TiBiF7 [P2_1/c, monoclinic] / ML-r2SCAN meta-GGA / Pugh's ratio B/G: 1.46
Ca2ScAlO6 [P21/c] / ML-r2SCAN meta-GGA / Pugh's ratio B/G: 2.03
Bi2SbTe2S [P-3m1] / ML-r2SCAN+rVV10 / Pugh's ratio B/G: 1.60
KYOSe [P4/nmm, tetragonal] / ML-r2SCAN meta-GGA / Pugh's ratio B/G: 2.05
In4Sb2AsN [I-4m2, tetragonal] / ML-r2SCAN+rVV10 / Pugh's ratio B/G: 2.36
PdAuTi6 [Pm-3, cubic] / ML-r2SCAN meta-GGA / Pugh's ratio B/G: 2.12
PbIn6Li6Se15S5 [P1, triclinic] / ML-r2SCAN meta-GGA / Pugh's ratio B/G: 2.11
WMo16Sn2V13 [C2/m, monoclinic] / ML-r2SCAN meta-GGA / Pugh's ratio B/G: 2.92
Zn3Au2Pd [P4/mmm, tetragonal] / ML-r2SCAN meta-GGA / Pugh's ratio B/G: 5.68
CrH3 [Cmce, orthorhombic] / ML-r2SCAN meta-GGA / Pugh's ratio B/G: 1.183
Ti4Pt2V [R-3m, rhombohedral] / ML-r2SCAN meta-GGA / Pugh's ratio B/G: 2.14
Ga2AuTa2 [P4/mbm, tetragonal] / ML-r2SCAN meta-GGA / Pugh's ratio B/G: 2.05